Properties predicted by machine learning for possibly hypothetical materials

Crystal & Symmetry & Method & Modulus of rigidity [GPa] \\
\hline
Hf3Te4 & Fd-3m & ML-r2SCAN & 24.7 \\
Ga3InZn14S20 & P21/m & ML-r2SCAN & 29.9 \\
ZnNi8Zr3 & R3m & ML-r2SCAN & 76 \\
TlTe4Pd6 & P-3m1 & ML-r2SCAN+rVV10 & 20.3 \\